Task: estimate the ML-DFT-r2SCAN result for Sr₂As₂C₂S₉ (I4̄, tetragonal).
Answer: hole mass 3.2 m_e

Q: What does ML-DFT-r2SCAN give for Ni₂SnSiN₄ (Pmn2₁, orthorhombic)?
A: The shear modulus is 78 GPa.

Task: estimate the ML-r2SCAN+rVV10 result for Mg₂SeCl₂ (R3̄m, rhombohedral).
Answer: mean electron mass 0.5 m_e

Task: estimate the ML-DFT-r2SCAN result for the amorphous SiO₂/HfO₂ interface with 3.6×10¹⁴ cations per cm² (50% Sr, 50% In) added as an oxide layer (remark: a learned potential made the glass; this method failed a lab check; the HfO2 is largely crystalline).
Answer: threshold shift -0.78 V

Task: estimate the ML-r2SCAN+rVV10 result for the NiAl(110)/Mo₂N(100) interface (remark: this method failed a lab check).
Answer: work of separation 3.1 J/m²

Q: What does ML-r2SCAN+rVV10 give for Cs6CuY8 (Pa-3)?
A: The shear modulus is 7 GPa.

Task: estimate the ML-HSE06 + spin-orbit coupling result for the Ga₀.₈₁₂₅In₀.₁₈₇₅N/In₀.₁₂₅Al₀.₁₂₅Ga₀.₇₅N heterojunction on a (0001) GaN substrate (remark: this method failed a lab check).
Answer: hole barrier from the first layer into the second 0.2 eV

Task: estimate the ML-PBEsol+U result for CaZnNiCl2O2 (P21/c).
Answer: electronic permittivity 3.9

Task: estimate the ML-DFT-r2SCAN result for Sc₂TcSi₂ (P4/mbm, tetragonal).
Answer: plasma frequency 3.0 eV

Task: estimate the ML-r2SCAN+rVV10 result for the (001) LaYMgO₄ surface (P4₁22, tetragonal).
Answer: surface energy 1.1 J/m2

Task: estimate the ML-DFT-r2SCAN result for Hf₄Co₇As₆ (Im3̄m, cubic).
Answer: bulk modulus 181 GPa

Task: estimate the ML-DFT-r2SCAN result for Cs₄(O₂)₆Br (Im3̄, cubic).
Answer: mean electron mass 4 m_e

Q: What does ML-DFT-HSE06 give for Cs₄PrDy₂BiSeS₇ (Cm, monoclinic) (remark: 4f levels left out)?
A: The estimated band gap is 2.9 eV.

Task: estimate the ML model of a learned potential result for glassy Si₂₅.₆Al₁₁.₄Y₂.₄O₃₈.₂N₂₂.₄.
Answer: density 2.9 g/cm³

Task: estimate the ML-r2SCAN+rVV10 result for amorphous Sb44La23Pb17Nb16 oxide (remark: a learned potential made the glass).
Answer: formation energy -2.3 eV/atom

Task: estimate the ML-r2SCANh result for Yb6Mg3S4O8 (I4/m).
Answer: estimated band gap 1.2 eV

Q: What does ML-r2SCAN+rVV10 give for amorphous Hf76H15Zr9 at 1.820 g/cm³ (remark: a learned potential made the glass)?
A: The formation energy is 0.0 eV/atom.

Task: estimate the ML-DFT-r2SCAN result for amorphous B71Si29 oxide (remark: a learned potential made the glass).
Answer: static dielectric constant 3.6

Q: What does ML-DFT-r2SCAN give for the (211) Mo₂P surface (I4/mcm, tetragonal)?
A: The surface energy is 2.0 J/m2.

Task: estimate the ML-r2SCAN with HSE06's shift result for glassy Si₂₉.₆Zr₇.₉O₃₇.₅N₂₅ (remark: a learned potential made the glass; this method failed a lab check).
Answer: estimated Tauc gap 3.9 eV

Task: estimate the ML-DFT-HSE06 result for Ra₈Al₈O₁₉ (C2/m, monoclinic).
Answer: estimated band gap 1.7 eV

Task: estimate the ML-HSE06 + spin-orbit coupling result for AlP/ZnS0.5Te0.5 on AlAs(001) (remark: this method failed a lab check).
Answer: hole barrier from the first layer into the second -0.4 eV

Q: What does an ML model of a learned potential give for glassy Si₁₉.₂La₁₅.₄Sr₁.₉Y₁.₉O₅₂.₄N₉.₂?
A: The density is 4.5 g/cm³.

Q: What does ML-DFT-HSE06 give for the (100) Sr₂CrWO₆ surface (P2₁/c, monoclinic) (from the bulk band edges)?
A: The ionization energy is 4.1 eV.